{"compound": "AgMg (110) bonded to Li2CO3 (001) (zabuyelite type)", "method": "ML-r2SCAN+rVV10", "remark": "this method failed a lab check", "work of separation (WoS) [J m⁻²]": 0.37}
{"compound": "La18Mg3UNb3Ga3", "space_group": "I4/mmm", "method": "ML-DFT (r2SCAN)", "predicted energy gap [eV]": 0.00}
{"compound": "MgBa2Se3", "space_group": "Imm2, orthorhombic", "system": "K incorporated on the Ba sublattice (KBa), in the growth limit that most favours this defect", "method": "ML-r2SCAN+rVV10 with HSE06 band edges", "remark": "further charges may be stable", "defect formation energy E^f for a mid-gap Fermi level [eV]": -0.08}
{"compound": "Zr3O4H4", "space_group": "P2_1/m, monoclinic", "method": "ML-DFT (r2SCAN)", "modulus of rigidity [GPa]": 89}